# Machine-learning estimates for real and hypothetical materials

We ran ML-HSE06 + SOC on the junction between AlAs0.625P0.1875Sb0.1875 and germanium grown on Si0.25Ge0.75(001) (remark: this method failed a lab check) and found that its conduction band offset of the second layer with respect to the first layer is 0.19 eV.
We ran ML-DFT-HSE06 on orthorhombic Hg2Cd2Y2LiNaTe8 (Fdd2, No. 43) and found that its estimated bandgap energy is 1.54 eV.
When the As–U exchange defect in trigonal As2U (P-3m1, No. 164) (charge: 0) is calculated with ML-r2SCAN+rVV10, the total energy change on exchanging the positions of two nearby atoms is 4.28 eV.
We ran ML-DFT-r2SCAN on tetragonal F3AuH5 (P4/mbm, No. 127) and found that its ε_∞ is 2.94.
When melt-quenched amorphous germanium-selenium-sulfur (16 at.% Ge, 63 at.% Se and 21 at.% S) is calculated with ML-DFT-HSE06 (remark: a learned potential made the glass), the estimated band gap E_g excluding band-tail states is 2.52 eV.
We ran ML-r2SCAN with HSE06 band edges on Sn on In's site in Cu2In2SeS3 (C2) (remark: further charges may be stable) and found that its ε(1+/0) − E_v is 1.04 eV.
We ran ML-DFT-r2SCAN on Ta24Pd2Rh (I4/mmm) and found that its estimated bandgap energy is 0.00 eV.
We ran ML-r2SCAN+rVV10 with HSE06 band edges on trigonal magnesium iodide (01-11) grown on cubic magnesium selenide (100), fit 2 and found that its valence band offset of the film with respect to the substrate is -0.69 eV.
When melt-quenched amorphous Y-Al-Si-Ti-O (cation ratio Y:Al:Si:Ti = 35:28:23:14) is calculated with ML-DFT-r2SCAN (remark: a learned potential made the glass), the energy of formation (E_form) is -3.34 eV/atom.
We ran ML-r2SCAN+rVV10 with HSE06 band edges on the Te vacancy in rhombohedral ZrMgTe3 (R-3, No. 148) (remark: further charges may be stable) and found that its ε(1+/0) − E_v is 0.84 eV.
We ran ML-r2SCAN+rVV10 with HSE06 band edges on Pnma LaFeO3(100) on Pnma SrCaGe(100) and found that its valence band offset of the film with respect to the substrate is -2.71 eV.
We ran ML-DFT-r2SCAN on Co2Au (Fd-3m) and found that its formation energy per atom is 0.14 eV/atom.